# Properties predicted by machine learning for possibly hypothetical materials (not simulated directly)

Pd₂TiAs [I4/mmm] was studied in ML-r²SCAN, where its heat of formation equals -0.6 eV atom⁻¹.
Lu₄IrP₂F₂ [P1̄] was studied in ML-r²SCAN, where its heat of formation equals -2.3 eV atom⁻¹.
Within ML-GGA-PBEsol, Zr₂Au₃C₄Sn₂ [P3̄] is found to have a heat of formation of -0.4 eV atom⁻¹.
Within ML-r²SCAN, Ba₄La₂Sc₆SiSn₅O₃ [C2/m] is found to have a heat of formation of -1.5 eV atom⁻¹.
Within ML-r²SCAN, Sc₃Au₄Ga₄ [Immm] is found to have a heat of formation of -0.6 eV atom⁻¹.
Ba₁₅CdIn₅O₂₂ [F4̄3m] was studied in ML-r²SCAN, where its heat of formation equals -2.5 eV atom⁻¹.
Within ML-r²SCAN, VThO₄ [Cmcm] is found to have a heat of formation of -3.3 eV atom⁻¹.
Mg4Rh3Au [R-3m] was studied in ML-r²SCAN, where its heat of formation equals -0.6 eV atom⁻¹.